Learned estimates of DFT results for possibly hypothetical materials.

[ML-DFT (r2SCAN)] La2TiP2N6 (R-3m), neutral Ti vacancy, Ti-rich: E_form = 8.53 eV
[ML-r2SCAN+rVV10] amorphous Ni₀.₉₄H₀.₀₆ (density 2.508 g/cm³) (remark: a learned potential made the glass): energy of formation = 0.26 eV per atom
[ML-r2SCAN with hybrid band edges] a-Hf₀.₆Si₀.₄O₁.₇₁N₀.₁₉/GaN (remark: a learned potential made the glass; this method failed a lab check): CBO (insulator relative to the semiconductor) = 2.43 eV
[ML-r2SCAN+rVV10] ML WSe₂ in contact with Ni (111): work of separation without relaxation = 1.07 J/m2